Estimated by a model fitted to DFT

formula  method  remark  result
Nb (110)–rhombohedral MoB2-structured MoB2 (01−12) interface  estimated r2SCAN+rVV10  this method has passed no lab check, and failed one on pairs that react  work of interfacial separation per unit area 5.04 J m⁻²
P63/mmc Re(10-10) on C2/m Ni3Sn4(001)  estimated r2SCAN+rVV10  -  interface separation energy 3.62 J m⁻²
P6/mmm TiB2(10-11) on Pnma BaBr2(001)  estimated r2SCAN+rVV10  this method failed a lab check: work of separation  interface separation energy 0.7 J m⁻²
film of R-3m LiPb (10-11) on Pm-3m TbHg (110)  estimated r2SCAN+rVV10  -  interface separation energy 1.53 J m⁻²
P63/mmc YCuO2(11-20) on Ibam SiSe2(010)  estimated r2SCAN+rVV10  -  interface separation energy 0.42 J m⁻²
film of P4/mmm NbIr (110) on P42/mnm MoO2 (100)  estimated r2SCAN+rVV10  -  interface separation energy 2.95 J m⁻²
film of P6/mmm SrAg5 (10-10) on Fm-3m Pb (110)  estimated r2SCAN+rVV10  -  interface separation energy 1.34 J m⁻²
Pca21 ZrO2(100) on Fm-3m LuN(100)  estimated r2SCAN+rVV10  -  interface separation energy 1.73 J m⁻²
film of Pm-3m LaPd3 (100) on Im-3m Cr (110)  estimated r2SCAN+rVV10  -  interface separation energy 3.9 J m⁻²
film of Fm-3m La (111) on P-6m2 WN (10-10)  estimated r2SCAN+rVV10  -  interface separation energy 3.08 J m⁻²
film of Pm-3m TiRu (100) on Pm-3m SrMg (100)  estimated r2SCAN+rVV10  -  interface separation energy 3.24 J m⁻²
film of Fm-3m PrH2 (110) on F-43m AlP (110)  estimated r2SCAN+rVV10  this method failed a lab check: work of separation  interface separation energy 1.75 J m⁻²